Rough figures, taken from calculations and perturbed at random

We ran approximate HSE06 on a nearest-neighbor Zr_Hf–W_Hf pair in m-hafnium(IV) oxide and found that its ε(+/0) − E_v is 3.37 eV.